Estimates for ideal, clean interfaces

| Crystal | Method | Remark | W_sep [J m⁻²] |
|---|---|---|---|
| cubic lead sulfide (100)/cubic aluminum antimonide (100) | ML-estimated r²SCAN+rVV10 | - | 0.83 |
| tetragonal diplatinum silicide (100)/rhombohedral sodium lutetium sulfide (10-14) | ML-estimated r²SCAN+rVV10 | this method failed a lab check: work of separation | 0.94 |